A fitted model's guesses (not first-principles results):

a film of Pt3Pb on GaN(10-10) was studied in ML-r2SCAN with HSE06 band edges (remark: this method failed a lab check), where its Schottky barrier to the conduction band equals 1.5 eV.

Within ML-r2SCAN, O in Ag at 550 K is found to have a Gibbs energy of GB segregation of -0.4 eV.

A neutral Se vacancy in Ba8Al4SbAs3Se6 [P-1] (Se-rich) was studied in ML-r2SCAN, where its formation energy equals 4.7 eV.

Within ML-HSE06, the H(i) defect in HgBe2SeS2 [#36] (remark: further charges may be stable) is found to have a donor level (1+/0) above Ev of 2.1 eV.

Within ML-r2SCAN, the amorphous ZrO2/Zn3Cu interface (remark: a learned potential made the glass) is found to have an unrelaxed work of separation of 0.9 J/m2.

Within ML-HSE06 + spin-orbit coupling, the InGaP (In content 31.25%)/AlAsP (P content 62.5%) heterojunction on a (001) GaSb substrate (remark: this method failed a lab check) is found to have a conduction band offset Ec(second layer) − Ec(first layer) of 0.0 eV.

a (10-17)-oriented Y4SeS2 surface [#166] was studied in ML-r2SCAN, where its WF equals 2.8 eV.

Within ML-HSE06, BeGaON [#160] is found to have a predicted energy band gap of 4.4 eV.

Within ML-r2SCAN+rVV10, Sr4Ta12PbAuN17 [P-3] is found to have a predicted energy band gap of 0.0 eV.

SrHf(BO3)2 [#163] was studied in ML-r2SCAN+rVV10, where its average LTC at 300 K excluding isotope scattering, from r2SCAN Boltzmann transport calculations equals 5 W/mK.

a film of W5Si3 on H-terminated diamond(111) was studied in ML-r2SCAN, where its interface energy equals 1.1 J/m2.

H2CrOF3·H2O [#14] was studied in ML-HSE06, where its predicted energy band gap equals 5.3 eV.

Within ML-r2SCAN+rVV10 with HSE06 band edges, cuprite Cu2O(110) on top of cubic SrSe(100) is found to have a valence band offset Ev(film) − Ev(substrate) of 0.4 eV.

Within ML-r2SCAN+rVV10, CsLiZnGeP4 [#82] is found to have an effective mass of electrons of 0.6 m₀.

Mn7Si3O14 [#19] was studied in ML-r2SCAN+U+rVV10 and HSE06, where its static relative permittivity equals 11.

Rb3NaS2 [Ibam] was studied in ML-r2SCAN+rVV10, where its effective mass (holes) equals 4 m₀.

Within ML-r2SCAN with HSE06 band edges, Ru on Ta's site in LiTa3O8 [C2/c] (remark: further charges may be stable) is found to have a donor level (1+/0) above Ev of 1.9 eV.

Y3Sc3NbGa3O16 [#1] was studied in ML-r2SCAN, where its effective mass (holes) equals 5 m₀.

Ba4Th3O10 [#139] was studied in ML-r2SCAN, where its average LTC at 300 K excluding isotope scattering, from r2SCAN Boltzmann transport calculations equals 1.8 W/mK.

Within ML-r2SCAN+rVV10 with HSE06 band edges, P63mc ZnO(10-10) on P213 RuSi(100) is found to have a valence band offset Ev(film) − Ev(substrate) of -2.1 eV.

Within ML-r2SCAN, Na on AlGaN2(10-10) is found to have an interface energy of 1.3 J/m2.

amorphous P0.7Ta0.3O2.5 on 4H-SiC was studied in ML-r2SCAN with hybrid band edges (remark: a learned potential made the glass; this method failed a lab check), where its conduction band offset Ec(insulator) − Ec(semiconductor) equals 2.5 eV.

amorphous Al55Ti28Ga17 oxide was studied in ML-r2SCAN+rVV10 (remark: a learned potential made the glass), where its material density equals 3.7 g/cm³.

Sc2VO5 [#33] was studied in ML-r2SCAN+U, where its effective mass of electrons equals 6 m₀.

cubic MgS(100) on top of tetragonal BaMoO4(112) was studied in ML-r2SCAN+rVV10 with HSE06 band edges, where its valence band offset Ev(film) − Ev(substrate) equals 2.8 eV.

Within ML-r2SCAN+rVV10, SnGaAlS4 [#82] (remark: without LO-TO splitting) is found to have a maximum zone-center phonon frequency (no LO-TO splitting) of 445 cm^-1.

Within ML-r2SCAN+rVV10 with HSE06 band edges, cubic CaO(100) on top of tetragonal NbO2(100) is found to have a valence band offset Ev(film) − Ev(substrate) of -1.6 eV.

Y6RhS5 [#12] was studied in ML-r2SCAN, where its plasma frequency equals 2.2 eV.

ML GeSe in contact with Ag(111) was studied in ML-r2SCAN+rVV10 with HSE06 band edges (remark: this method failed a lab check), where its Schottky barrier to the conduction band equals 0.8 eV.

La8GaSb5 [#82] was studied in ML-HSE06, where its predicted energy band gap equals 0.0 eV.

FeSb(BO3)2 [#5] was studied in ML-HSE06, where its predicted energy band gap equals 3.3 eV.

a-SnGeSe (atomic ratio Sn:Ge:Se = 24:40:36) was studied in ML-r2SCAN (remark: a learned potential made the glass), where its ε(0) equals 30.